At the ML-r2SCAN level, Y2PtCuIn4 [Amm2] shows a formation enthalpy with spin-orbit coupling of -0.68 eV/atom.